Predictions of a model fitted to DFT for real and hypothetical materials.

La3AgIn2S8 in I-42d was studied in ML-r2SCAN, where its average lattice thermal conductivity κL at 300 K without isotope scattering (Boltzmann transport equation, r2SCAN) equals 0.61 W/m·K.

Within ML-r2SCAN, Zn3OS2 in Imm2 is found to have an average lattice thermal conductivity κL at 300 K without isotope scattering (Boltzmann transport equation, r2SCAN) of 18.2 W/m·K.

Within ML-r2SCAN, GdH4C4O3 in P-1 (evaluated at temperature T = 300 K) is found to have an isotope-pure lattice thermal conductivity (LTC) of 2.16 W/m·K.

K4La3US8 in Imm2 (evaluated at temperature T = 300 K) was studied in ML-r2SCAN, where its isotope-pure lattice thermal conductivity (LTC) equals 2.70 W/m·K.

Within ML-r2SCAN, Mg3CdHg12S16 in I-4 (temperature: 300) is found to have an average lattice thermal conductivity κL at 300 K without isotope scattering (Boltzmann transport equation, r2SCAN) of 0.42 W/m·K.

Within ML-r2SCAN, SrCa2Pb4S7 in I4/mmm is found to have an average lattice thermal conductivity κL at 300 K without isotope scattering (Boltzmann transport equation, r2SCAN) of 1.91 W/m·K.

Within ML-r2SCAN, La2Ti3Zn2Se3S8 in P21 is found to have an average lattice thermal conductivity κL at 300 K without isotope scattering (Boltzmann transport equation, r2SCAN) of 1.30 W/m·K.

Within ML-r²SCAN+rVV10, As4Se3S3 in P21/m (evaluated at temperature T = 300 K) is found to have an isotope-pure lattice thermal conductivity (LTC) of 1.16 W/m·K.

Sn3Ge9As16 in P-1 (at 300 K) was studied in ML-r²SCAN+rVV10, where its isotope-pure lattice thermal conductivity (LTC) equals 6.2 W/m·K.

LiAgSe2 in P21/c (evaluated at temperature T = 300 K) was studied in ML-r²SCAN+rVV10, where its isotope-pure lattice thermal conductivity (LTC) equals 0.95 W/m·K.

SbO2F in Cc (evaluated at temperature T = 300 K) was studied in ML-r2SCAN, where its isotope-pure lattice thermal conductivity (LTC) equals 13.3 W/m·K.

Within ML-r2SCAN, Cs2SiTe3 in P21212 is found to have an average lattice thermal conductivity κL at 300 K without isotope scattering (Boltzmann transport equation, r2SCAN) of 0.254 W/m·K.